Q: What does ML-r2SCAN+U give for Fe3Cu4B2O12 (P21/c, no. 14)?
A: The isochoric specific heat at 298 K is 0.589 J/(g K).

Task: estimate the ML-DFT (r2SCAN) result for K2Mo(IO3)6 (R-3, no. 148).
Answer: isochoric specific heat at 298 K 0.436 J/(g K)

Task: estimate the ML-r2SCAN+rVV10 result for TiH6N2 (P21/c, no. 14).
Answer: isochoric specific heat at 298 K 1.25 J/(g K)

Task: estimate the ML-DFT (r2SCAN) result for HfAl2CrCu2Ir (Imma).
Answer: isochoric specific heat at 298 K 0.263 J/(g K)

Q: What does ML-r2SCAN+rVV10 give for Ag8VS6 (Pmn21)?
A: The isochoric specific heat at 298 K is 0.315 J/(g K).

Q: What does ML-DFT (r2SCAN) give for Sr2CeH8 (Immm)?
A: The isochoric specific heat at 298 K is 0.426 J/(g K).

Task: estimate the ML-r2SCAN+rVV10 result for SnS2O6F2 (P-3, no. 147).
Answer: isochoric specific heat at 298 K 0.579 J/(g K)

Q: What does ML-DFT (r2SCAN) give for Ba4NbTl2SbO12 (Cc, no. 9)?
A: The isochoric specific heat at 298 K is 0.309 J/(g K).

Task: estimate the ML-r2SCAN+rVV10 result for NaMgIrH6 (F-43m).
Answer: isochoric specific heat at 298 K 0.436 J/(g K)

Q: What does ML-r2SCAN+rVV10 give for Ba2SrIn2As4 (C2/m)?
A: The isochoric specific heat at 298 K is 0.243 J/(g K).

Q: What does ML-DFT (r2SCAN) give for Pd2IrS4 (P4122, no. 91)?
A: The isochoric specific heat at 298 K is 0.289 J/(g K).

Task: estimate the ML-DFT (r2SCAN) result for MgMoC2 (P63/mmc, no. 194).
Answer: isochoric specific heat at 298 K 0.487 J/(g K)

Q: What does ML-DFT (r2SCAN) give for Ba3MgF8 (I4/mmm, no. 139)?
A: The isochoric specific heat at 298 K is 0.463 J/(g K).

Task: estimate the ML-r2SCAN+U result for Ca4ZrO6 (R-3c, no. 167).
Answer: isochoric specific heat at 298 K 0.646 J/(g K)

Task: estimate the ML-DFT (r2SCAN) result for Na2AlCo3I2O14 (Cc, no. 9).
Answer: isochoric specific heat at 298 K 0.545 J/(g K)

Q: What does ML-DFT (r2SCAN) give for Sr2(PO3)(PO4) (Cm, no. 8)?
A: The isochoric specific heat at 298 K is 0.534 J/(g K).

Task: estimate the ML-DFT (r2SCAN) result for SrGaIrO6 (P-31c).
Answer: isochoric specific heat at 298 K 0.389 J/(g K)

Q: What does ML-DFT (r2SCAN) give for ScTaNbO2N3 (Cmc21, no. 36)?
A: The isochoric specific heat at 298 K is 0.372 J/(g K).

Q: What does ML-r2SCAN+U give for CaNi4O8 (R-3m, no. 166)?
A: The isochoric specific heat at 298 K is 0.569 J/(g K).

Q: What does ML-DFT (r2SCAN) give for LiCdP (F-43m, no. 216)?
A: The isochoric specific heat at 298 K is 0.454 J/(g K).

Task: estimate the ML-DFT (r2SCAN) result for PtRh7Au4 (Aea2).
Answer: isochoric specific heat at 298 K 0.169 J/(g K)

Q: What does ML-DFT (r2SCAN) give for CuCrTe2 (P-3m1, no. 164)?
A: The isochoric specific heat at 298 K is 0.260 J/(g K).

Q: What does ML-DFT (r2SCAN) give for tantalum(V) oxide (C2/m, no. 12)?
A: The isochoric specific heat at 298 K is 0.298 J/(g K).

Q: What does ML-r2SCAN+rVV10 give for BeSi4Te (P3m1, no. 156)?
A: The isochoric specific heat at 298 K is 0.493 J/(g K).